The following values are all machine-learning estimates of the named functional's results, rather than calculations or measurements. Some random noise has been added.

The estimated r2SCAN result for the relaxed work of adhesion of Pt(001) on berlinite-type GaPO4(01-12) with 2/3 ML of B where the two meet (remark: not checked against measurements) is 1.00 J/m2.
Property: defect-pair binding energy (all species neutral, positive for attraction); system: the nearest-neighbour pair of one S atom in place of a host O atom and an interstitial Hf atom in zircon, ZrSiO4; estimated HSE06 value: 0.2 eV.
Estimated r2SCAN interfacial dopant segregation energy for one C atom in place of a host Si atom at the amorphous Sc2O3/Si3Ge(001) interface (remark: an idealized interface; a learned potential made the glass): about -1.5 eV.
Evaluating the segregation energy (negative when the best interface site is more stable than a site inside the semiconductor) for a substitutional Ga atom at the interface between LaCu2 and Si(001) (remark: an idealized interface) with estimated r2SCAN gives about -1.0 eV.
